Surrogate-model predictions

Calculations on the La_Hf-O_i complex in ferroelectric orthorhombic HfO2 with ML-HSE06 (remark: shallow levels aren't counted) yield a -1/-3 level, VBM-referenced of 2.42 eV.